Estimates, from a fitted model

# ML-estimated thermal expansion coefficient α [10⁻⁶/K]; ML-estimated hardness [GPa]; ML-estimated shear modulus G [GPa]
CoCuSe2 (cobalt copper selenide) | 11, 2.31, 27.3
intermetallic CaIn5Rh | 17, 2.07, 34.2
CuFe0.8Mn0.2O2 (copper iron manganese oxide) | 6.4, 5.5, 44.7
LiEuPdF6 (lithium europium palladium fluoride) (P-31c) | 16, 3.49, 26.0
HfNbC2 (hafnium niobium carbide) | 7.6, 25.6, 203
As2K3O8Sm (P21) | 21, 2.65, 25.9
CuSAu (Cmc21) | 8, 0.96, 17.4
Cu2Mg2SCl6 | 19, 1.71, 11.7
Ta2Sn2Hg3O12 (tantalum tin mercury oxide) | 7.2, 6.5, 57
In2OC | 9, 7.2, 53
Ba7In2SnGe2S16 | 13, 2.82, 19.6
ZnAl2(GeO4)2 | 2.7, 8.2, 41.3
AgO3 | 20, 3.06, 18.2
V1.4Zr0.6Co | 8, 6.3, 49.5
P21Pt8 | 6.2, 13.5, 101
K2VNO2 (Cmc21) | 22, 2.88, 19.4